compound, theory, remark, work of separation per unit area [J m-2]
NbGa3(101)/CdO(100) interface, ML-r²SCAN+rVV10, this method failed a lab check, 1.9
LiF(100)/Cu2ZnSnS4(001) interface, ML-r²SCAN+rVV10, this method failed a lab check, 0.4
I41/a CaWO4(101) on R-3m Ba3Nb2O8(0001), ML-r²SCAN+rVV10, this method failed a lab check, 1.2
"Tl(10-11)/Ni2Si(001) interface, coincidence cell 4", ML-r²SCAN+rVV10, this method failed a lab check, 2.0
YPt3(111)/Bi2O2Se(103) interface, ML-r²SCAN+rVV10, this method failed a lab check, 1.8
Ti5Al2C3(0001)/VH2(111) interface, ML-r²SCAN+rVV10, this method failed a lab check, 4.0
cubic ZnS(110)/SrMg2N2(10-11) interface, ML-r²SCAN+rVV10, this method failed a lab check, 0.7
Cmc21 Gd3GaO6(110) on P42/mnm MgF2(100), ML-r²SCAN+rVV10, this method failed a lab check, 1.0
HoRh(110)/K2MgH4(001) interface, ML-r²SCAN+rVV10, this method failed a lab check, 0.6
MoSi2(001)/ScNbO4(110) interface, ML-r²SCAN+rVV10, this method failed a lab check, 1.4
P63/mmc Ti2GaN(0001) on Im-3m W(110), ML-r²SCAN+rVV10, this method failed a lab check, 5.8
P42/mnm MgH2(101) on Fm-3m CaF2(111), ML-r²SCAN+rVV10, this method failed a lab check, 0.7
C2/m Ga4GeO8(001) on P4/nmm ThOS(001), ML-r²SCAN+rVV10, this method failed a lab check, 0.9
Al(110)/TaAs(001) interface, ML-r²SCAN+rVV10, this method failed a lab check, 3.9
BaSe3(100)/TbHg(110) interface, ML-r²SCAN+rVV10, this method failed a lab check, 2.4
AlGaN2(100) [wurtzite (11-20)]/PrAlO3(01-12) interface, ML-r²SCAN+rVV10, this method failed a lab check, 2.3